All results below come from a machine-learned surrogate that estimates what the named method would give; none is a calculation or measurement. Some random noise has been added.

Modelling a monovacancy with one Zn and two N substituted in its first shell in germanium with estimated HSE06, one finds that the total binding energy (neutral cluster relative to all its separate neutral parts, positive if bound) is 4.0 eV.
In estimated r2SCAN, the relaxed work of separation (cost per unit area of detaching the film, with the impurity on the more favourable face) associated with Cu3Au(111) bonded to rock salt-type MgO(001) with S at 3.0 atoms per nm² in between (remark: not checked against measurements) is 0.52 J/m².
For the pair dissociation energy (energy needed to split the neutral pair into isolated neutral defects) of the nearest-neighbour pair of Ga on the Ge sublattice and one Mn atom in place of a host Si atom in SiGe (F-43m), estimated HSE06 yields 0.7 eV.
If you need the separation energy per unit area (after relaxation, impurity kept on the side that minimizes the energy) for the Ru(0001)/rhombohedral perovskite-type LaAlO3(10-10) interface with a sheet density of 7.9e14 C atoms per cm² (remark: not checked against measurements), estimated r2SCAN gives 1.3 J/m2.
According to estimated HSE06, the neutral-state binding energy for α-quartz SiO2 containing one Cu atom in an interstitial position and a single C atom replacing O as nearest neighbours equals about 4.8 eV.
[estimated r2SCAN+rVV10] The relaxed interfacial work of separation for a film of Ag(111) on Ca-ended CaSnO3(010) (orthorhombic perovskite structure) with F at an areal density of 10.7 nm^-2 at the interface (remark: this method failed a lab check: a work of adhesion's change between two substrates) is about 1.4 J/m².
For the O interstitial at the boundary between SiGe(001) and a film of TiGe2 (remark: an idealized interface), the estimated r2SCAN segregation energy per atom (most stable interface position minus a position inside the semiconductor) is -1.79 eV.
The short answer is that the estimated r2SCAN segregation energy (final minus initial energy as the dopant leaves the semiconductor interior for the best interface site) for the AgZn/Si(111) interface with one As atom in place of a host Si atom (remark: an idealized interface) is about -1.0 eV.
Going by estimated r2SCAN+rVV10, the work of separation after relaxation for the Au(111)/Mo-ended CuAl2-type Mo2B(001) boundary decorated with 2/3 ML of N (remark: this method has passed no lab check, and failed one on pairs that react) should be 1.3 J/m².
